Approximate values: calculated results with some random noise added.

This section concerns Ru(0001)/BiOBr monolayer, whose unrelaxed work of adhesion in approximate r2SCAN+rVV10 is 0.6 J/m².
The (2+/+) CTL below the CBM for Ca on Al's site next to interstitial Cu in α-Al2O3 (R-3c), according to approximate HSE, is about 7.29 eV.
The mean segregation energy ΔE$_{seg}$ per point defect for a Σ9(114) grain boundary in Mo with C in hole 1, according to approximate r²SCAN, is -2.90 eV.
For the migration barrier in the (0 0 1) plane for $\mathrm{K_{i}}$ diffusion in 4H-SiC (1+ charge state) (remark: r2SCAN's barrier changed by -0.42 eV from the smaller supercell to the larger, so it may not be converged in the cell's size; At the highest saddle the closed shell isn't the lowest electronic state), the approximate HSE value is 2.03 eV.
Here the association energy (($\mathrm{Ca_{Zr}}$-$\mathrm{Ti_{Zr}}$)$^{×}$ formed from $\mathrm{Ca_{Zr}}^{×}$ + $\mathrm{Ti_{Zr}}^{×}$, isolated defects minus complex) for a Ca–Ti defect pair (CaZr–TiZr) in m-ZrO$_2$ (remark: the host may rearrange around Ca_Zr–Ti_Zr(0); the host may rearrange around Ca_Zr(0)) is given by approximate r²SCAN as 0.36 eV.
Approximate HSE | a N–P defect pair (NP–PIn) in InP | association energy (neutral pair from neutral constituents, isolated defects minus complex) | 0.83 eV
